These calculated values have been blurred a little, so none is exact.

The approximate r2SCAN+rVV10 with HSE06 band edges functional places the ΔE<sub>c</sub> (ZrO<sub>2</sub> relative to MgO) for the tetragonal ZrO<sub>2</sub>(001)/MgO(100) heterointerface at -2.55 eV.
The ΔE<sub>c</sub> (Al<sub>0.0625</sub>Ga<sub>0.9375</sub>N relative to In<sub>0.3125</sub>Al<sub>0.6875</sub>N) obtained with approximate HSE06+SOC for In0.3125Al0.6875N/Al0.0625Ga0.9375N on In0.3125Al0.6875N(0001) is 0.29 eV.
According to approximate r2SCAN, the charge-state transition level (3+/+) referenced to the VBM for a defect pair of carbon replacing oxygen and interstitial hydrogen in bixbyite indium sesquioxide (No. 206) (remark: the host may rearrange around C_O–H_i(+3)) equals about 1.31 eV.
The approximate HSE06 value of the ΔE<sub>v</sub> (GaAs relative to Ge) for the GaAs/Ge(110) interface is -0.50 eV.
The ΔE<sub>seg</sub> per defect obtained with approximate r2SCAN (VASP, on a learned potential's structure, cutoff ev: 450, mesh ang: 32) for a Σ17(530) grain boundary in Cu with S for its tight atom is -1.01 eV.
For a system consisting of monolayer ZrS2 on Co(0001), the approximate r2SCAN+rVV10 unrelaxed work of adhesion is about 1.97 J/m2.
The entry for an Y<sub>5</sub>Si<sub>3</sub> contact to Si(001), with Er segregated at the interface (remark: this method failed its lab check; 4f levels left out) records the approximate r2SCAN with HSE06 band edges p-type Schottky barrier as about 0.88 eV.
Approximate HSE06 metastable charge-state transition level (2+/+) under the CBM for a defect pair of lithium replacing magnesium and nitrogen replacing oxygen in rock salt magnesia: 5.14 eV.
For W migration by the interstitial mechanism in YOF (R-3m, rhombohedral, charge +2) (remark: In r2SCAN the search met a form with two or more host atoms on other elements' sites, 3.1 eV under the path's top), the 3D migration energy E<sub>m</sub> (upper bound) at the approximate r2SCAN level of theory is 5.3 eV.
Note that the approximate r2SCAN (VASP, relaxed) ΔΦ<sub>Bn</sub> for S substituting for Ge in plane 3 (site 8, 3 Ge and 1 Si neighbors) at the a-Ti<sub>0.50</sub>(Si,Ge)0.50/Si<sub>0.5</sub>Ge<sub>0.5</sub> interface, wide sample 1 is -0.5 eV.
